Surrogate-model predictions

Fm-3m Au(111) on Fm-3m Rb2SnCl6(110) by ML-predicted r2SCAN+rVV10 (remark: this method failed a lab check: work of separation) → work of separation 0.32 J/m²
YGe(001) [Cmcm] on a Pd4Se(100) [P-421c] substrate by ML-predicted r2SCAN+rVV10 → work of separation 3.6 J/m²
CaMgC2O6(10-11) [R-3] on a TiO2(101) [P42/mnm] substrate by ML-predicted r2SCAN+rVV10 → work of separation 0.65 J/m²
InSbS3(001) [Pnma] on a Cu2MgSiS4(010) [Pmn21] substrate by ML-predicted r2SCAN+rVV10 → work of separation 0.25 J/m²
CuScO2(11-20) [P63/mmc] on a PrOBr(001) [P4/nmm] substrate by ML-predicted r2SCAN+rVV10 → work of separation 0.39 J/m²
Pm-3n V3Sb(100) on P42/nmc HfO2(001) by ML-predicted r2SCAN+rVV10 (remark: this method failed a lab check: work of separation) → work of separation 2.11 J/m²
Fm-3m Rh2P(100) on P63/m Si3N4(10-10) by ML-predicted r2SCAN+rVV10 (remark: this method failed a lab check: work of separation) → work of separation 3.31 J/m²
F-43m ZnSe(110) on Fm-3m K2O(111) by ML-predicted r2SCAN+rVV10 → work of separation 0.24 J/m²
TaN(10-10) [P-6m2] on a BaGeO3(001) [P212121] substrate by ML-predicted r2SCAN+rVV10 (remark: this method failed a lab check: work of separation) → work of separation 0.88 J/m²
Co2Al9(011) [P21/c] on an YCu5(10-10) [P6/mmm] substrate by ML-predicted r2SCAN+rVV10 → work of separation 2.92 J/m²
TiSi(210) [Pnma] on a Si2N2O(110) [Cmc21] substrate by ML-predicted r2SCAN+rVV10 (remark: this method failed a lab check: work of separation) → work of separation 2.01 J/m²
Pnma Cr3C(001) on P63/mmc Lu(10-10) by ML-predicted r2SCAN+rVV10 → work of separation 4.05 J/m²
Ti3InN(100) [Pm-3m] on a TaC(100) [Fm-3m] substrate by ML-predicted r2SCAN+rVV10 → work of separation 3.04 J/m²
I41/amd Zr9S2(101) on Pmmn Cu3Sn(100) by ML-predicted r2SCAN+rVV10 → work of separation 3.01 J/m²
V-terminated V3Si(001) (A15 structure) with a TiN(001) overlayer by ML-predicted r2SCAN+rVV10 (remark: this method has passed no lab check, and failed one on pairs that react) → work of separation 2.79 J/m²
Pt(110) [Fm-3m] on a K2HgO2(001) [I4/mmm] substrate by ML-predicted r2SCAN+rVV10 (remark: this method failed a lab check: work of separation) → work of separation 0.55 J/m²